These calculated values have been blurred a little, so none is exact

compound & symmetry & case & functional & remark & result \\
\hline
wurtzite AlN & P63mc & B on Al's site next to a vacancy of Al & approximate HSE & B_Al–v_Al can rearrange into a lower defect; v_Al can rearrange into a lower defect & binding energy Eb (positive means attraction) for Fermi level at the conduction band minimum 0.51 eV \\
monoclinic hafnium(IV) oxide & - & S–Si complex (S_O–Si_Hf) & approximate HSE & some electrons of S_O–Si_Hf(-2) may be the host's own; some electrons of Si_Hf(-2) may be the host's own; a level of S_O–Si_Hf may be missing & binding energy Eb (positive means attraction) for (S_O-Si_Hf)^{2-} from S_O^{0} + Si_Hf^{2-} 0.95 eV \\
A-type lanthanum sesquioxide & - & N–vacancy complex (N_O–v_La) & approximate HSE & N_O(+4) may not be converged & binding energy Eb (positive means attraction) for (N_O-v_La)^{+} from N_O^{4+} + v_La^{3-} 3.35 eV \\
wurtzite gallium mononitride & - & As–C complex (As_N–C_N) & approximate HSE & - & binding energy Eb (positive means attraction) for Fermi level at the conduction band minimum 0.17 eV \\
4H-carborundum & - & Ga–Ti complex (Ga_Si–Ti_Si) & approximate HSE & - & binding energy Eb (positive means attraction) for neutral pair from neutral constituents 0.04 eV \\
elemental silicon-I & - & Ag–H complex (Ag_Si–H_i) & approximate HSE & - & binding energy Eb (positive means attraction) for (Ag_Si-H_i)^{-} from Ag_Si^{0} + H_i^{-} 1.45 eV \\
cubic diamond (carbon) & - & S–H complex (S_C–H_i) & approximate HSE & - & binding energy Eb (positive means attraction) for (S_C-H_i)^{0} from S_C^{0} + H_i^{0} 3.34 eV \\
zinc-blende gallium monoarsenide & F-43m, no. 216 & O–H complex (O_As–H_i) & approximate HSE & - & binding energy Eb (positive means attraction) for (O_As-H_i)^{0} from O_As^{+} + H_i^{-} 1.97 eV \\
zircon-type hafnium(IV) silicate & - & La–Ti complex (La_Hf–Ti_Hf) & approximate HSE & - & binding energy Eb (positive means attraction) for (La_Hf-Ti_Hf)^{0} from La_Hf^{0} + Ti_Hf^{0} 0.47 eV \\
ceria (CeO2) & Fm-3m & Sc on Ce's site next to a vacancy of O & approximate HSE & - & binding energy Eb (positive means attraction) for (Sc_Ce-v_O)^{+} from Sc_Ce^{-} + v_O^{2+} 0.91 eV \\
monoclinic gallium sesquioxide & - & S–O complex (S_O–O_i) & approximate HSE & S_O–O_i(+2) has rearranged away from the named sites & binding energy Eb (positive means attraction) for (S_O-O_i)^{2+} from S_O^{2+} + O_i^{0} 3.1 eV \\
HfZrO4 & Pc & La on Hf's site next to Y on Hf's site, an ordered alloy & approximate HSE & the host may rearrange around La_Hf–Y_Hf(+1); the host may rearrange around La_Hf(+1) & binding energy Eb (positive means attraction) for (La_Hf-Y_Hf)^{+} from La_Hf^{+} + Y_Hf^{0} 0.98 eV \\
wurtzite zinc monoxide & P6_3mc, no. 186 & In–Sn complex (In_Zn–Sn_Zn) & approximate HSE & - & binding energy Eb (positive means attraction) for Fermi level at the valence band maximum -1.04 eV \\
hexagonal boron nitride & - & C–N complex (C_B–N_B) & approximate HSE & - & binding energy Eb (positive means attraction) for (C_B-N_B)^{0} from C_B^{0} + N_B^{0} 0.48 eV \\
zinc-blende ZnTe & - & N–vacancy complex (N_Te–v_Te) & approximate HSE & N_Te–v_Te can rearrange into a lower defect; v_Te can rearrange into a lower defect & binding energy Eb (positive means attraction) for neutral pair from neutral constituents 0.75 eV \\
alpha-quartz silicon(IV) oxide & - & N–Li complex (N_O–Li_i) & approximate HSE & - & binding energy Eb (positive means attraction) for neutral pair from neutral constituents 5.48 eV \\
bixbyite diindium trioxide & Ia-3, no. 206 & Si–Sn complex (Si_In–Sn_In) & approximate HSE & - & binding energy Eb (positive means attraction) for neutral pair from neutral constituents -0.62 eV \\
beta-Si3N4 & P63/m & Hf on Si's site next to Si on N's site & approximate HSE & some electrons of Hf_Si–Si_N(-3) may be the host's own; some electrons of Hf_Si(-2) may be the host's own & binding energy Eb (positive means attraction) for Fermi level at the conduction band minimum 0.04 eV \\
alpha-calcium difluoride & - & vacancy–H complex (v_F–H_i) & approximate HSE & - & binding energy Eb (positive means attraction) for Fermi level at the host's own trapped hole's level 0.03 eV \\
baddeleyite (zirconium(IV) oxide) & - & F–N complex (F_O–N_O) & approximate HSE & - & binding energy Eb (positive means attraction) for (F_O-N_O)^{0} from F_O^{+} + N_O^{-} 0.78 eV \\
diamond-cubic germanium & Fd-3m, no. 227 & S–vacancy pair (S_Ge–v_Ge) & approximate HSE & - & binding energy Eb (positive means attraction) for (S_Ge-v_Ge)^{0} from S_Ge^{+} + v_Ge^{-} 1.99 eV \\
rutile titanium(IV) oxide & P4_2/mnm, no. 136 & Al–Mg complex (Al_Ti–Mg_Ti) & approximate HSE & sensitive to the host's soft mode & binding energy Eb (positive means attraction) for neutral pair from neutral constituents 0.86 eV \\
zinc-blende InP & F-43m & O on P's site next to S on P's site & approximate HSE & the host may rearrange around O_P–S_P(0) & binding energy Eb (positive means attraction) for Fermi level at the conduction band minimum 0.32 eV \\
α-Al2O3 & R-3c & Hf on Al's site next to N on O's site & approximate HSE & - & binding energy Eb (positive means attraction) for Fermi level in the middle of the gap 1.3 eV \\
rhombohedral LaAlO3 & R-3c & F on O's site next to a vacancy of Al & approximate HSE & the host may rearrange around F_O–v_Al(+2); the host may rearrange around v_Al(+1) & binding energy Eb (positive means attraction) for (F_O-v_Al)^{2+} from F_O^{+} + v_Al^{+} 0.92 eV \\